Predictions of a model fitted to DFT for real and hypothetical materials

ML-r²SCAN+rVV10 predicts that a K₂S (110)/KPrO₂ (0001) stack, coincidence cell 2 has a minimum interfacial distance of 2.8 angstrom. ML-r²SCAN+rVV10 predicts that a La₂BiO₂ (101)/Sr₄P₂O (101) stack has a minimum interfacial distance of 2.4 angstrom. ML-r²SCAN+rVV10 predicts that Cmcm SnSe(010) on Pnma BiCuS2(001) has a minimum interfacial distance of 2.6 angstrom. ML-r²SCAN+rVV10 predicts that a t-ZrO₂ (101)/TiTc (100) stack, coincidence cell 2 has a minimum interfacial distance of 2.0 angstrom. ML-r²SCAN+rVV10 predicts that a GaF₃ (101̄4)/Li₂S (110) stack has a minimum interfacial distance of 1.8 angstrom. ML-r²SCAN+rVV10 predicts that R-3 CaPdF6(01-12) on Pnma K2SO4(001) has a minimum interfacial distance of 2.5 angstrom. ML-r²SCAN+rVV10 gives a Pd₅B₂ (100)/PtSi (011) stack a minimum interfacial distance of 2.2 angstrom. ML-r²SCAN+rVV10 predicts that a MoSi₂ (001)/SrSe (100) stack has a minimum interfacial distance of 2.6 angstrom. ML-r²SCAN+rVV10 gives a Mg₃Nb₆O₁₁ (011̄2)/cubic CdS (110) stack a minimum interfacial distance of 2.3 angstrom. ML-r²SCAN+rVV10 gives a RbI (100)/RbF (100) stack a minimum interfacial distance of 3.0 angstrom. ML-r²SCAN+rVV10 gives P4/nmm PrSF(001) on P-3m1 La2O3(0001) a minimum interfacial distance of 2.4 angstrom. ML-r²SCAN+rVV10 gives a Li (100)/RbLaO₂ (101̄4) stack a minimum interfacial distance of 1.9 angstrom. ML-r²SCAN+rVV10 gives a SrZn₂As₂ (101̄1)/TaSi₂ (101̄1) stack a minimum interfacial distance of 2.4 angstrom. ML-r²SCAN+rVV10 predicts that I4/mmm ZrH2(101) on Cmcm ZrSi2(010) has a minimum interfacial distance of 2.1 angstrom. ML-r²SCAN+rVV10 predicts that Im-3m Na(100) on I41/a AgTcO4(001) has a minimum interfacial distance of 2.2 angstrom. ML-r²SCAN+rVV10 gives a Fe (110)/body-centered cubic W (100) stack, coincidence cell 3 a minimum interfacial distance of 2.4 angstrom. ML-r²SCAN+rVV10 gives R-3m As(0001) on Fm-3m BaO(100), fit 2 a minimum interfacial distance of 3.4 angstrom. ML-r²SCAN+rVV10 gives a Ba₃P₂O₈ (011̄5)/BaAl₂Te₄ (100) stack a minimum interfacial distance of 2.5 angstrom. ML-r²SCAN+rVV10 predicts that a BaMoO₄ (112)/Ba₂ZnN₂ (110) stack has a minimum interfacial distance of 2.6 angstrom. ML-r²SCAN+rVV10 gives a CaGa₄O₇ (100)/rhombohedral Al₂O₃ (011̄2) stack a minimum interfacial distance of 1.8 angstrom. ML-r²SCAN+rVV10 predicts that P6/mmm FeSn(0001) on Fddd TiSi2(001) has a minimum interfacial distance of 2.4 angstrom. ML-r²SCAN+rVV10 predicts that an Ag (100)/BaZnOS (001) stack has a minimum interfacial distance of 2.6 angstrom. ML-r²SCAN+rVV10 predicts that a SrS₂ (100)/trigonal La₂O₃ (011̄1) stack has a minimum interfacial distance of 2.4 angstrom. ML-r²SCAN+rVV10 predicts that a NaBr (100)/β-Co (111) stack has a minimum interfacial distance of 2.7 angstrom. ML-r²SCAN+rVV10 gives a CaS (100)/hexagonal MoTe₂ (0001) stack a minimum interfacial distance of 3.6 angstrom. ML-r²SCAN+rVV10 gives a Hf₅Al₃N (0001)/MgTe₂ (100) stack a minimum interfacial distance of 2.7 angstrom. ML-r²SCAN+rVV10 predicts that a PdCoO₂ (0001)/BP (110) stack has a minimum interfacial distance of 2.0 angstrom. ML-r²SCAN+rVV10 predicts that Pbcn Mo2C(010) on P42/mnm ThO2(100) has a minimum interfacial distance of 2.0 angstrom. ML-r²SCAN+rVV10 gives Cc Cu2GeS3(010) on P63mc ZnO(0001)A a minimum interfacial distance of 1.8 angstrom. ML-r²SCAN+rVV10 predicts that a CaB₂O₄ (101)/hexagonal CdSe (101̄0) stack has a minimum interfacial distance of 2.2 angstrom. ML-r²SCAN+rVV10 predicts that a NdRhO₃ (011)/Ba₂HfS₄ (110) stack has a minimum interfacial distance of 2.1 angstrom. ML-r²SCAN+rVV10 predicts that a rock-salt NbN (100)/Bi (011̄2) stack has a minimum interfacial distance of 3.0 angstrom.